Surrogate-model predictions

| formula | system | theory | remark | (2+/0) defect level above the top of the valence band [eV] |
|---|---|---|---|---|
| m-HfO2 | interstitial H neighboring interstitial Li (H(i)–Li(i)) | ML-predicted HSE06 | shallow levels aren't counted | 3.71 |